Predictions of a model fitted to DFT for possibly hypothetical materials:

Ca5RaO6 [C2/m, #12] was studied in ML-GW (G0W0@r2SCAN), where its predicted band gap equals 5.22 eV. Within ML-r2SCAN+rVV10 with HSE06 band edges, a PtSi(100) (Pnma) contact to SiO2(10-10) (P3221) (remark: this method failed a lab check) is found to have an n-SBH of 3.94 eV. Ba-C-N glass (33 at.% C and 15 at.% N, balance Ba, density 1.921 g/cm³) was studied in ML-r2SCAN+rVV10 (remark: a learned potential made the glass), where its elastic modulus (E) equals 25.6 GPa. Fd-3m LaMg2(110) on P63/mmc C(0001) was studied in ML-r2SCAN+rVV10 (remark: this method failed a lab check), where its work of separation equals 0.79 J/m2.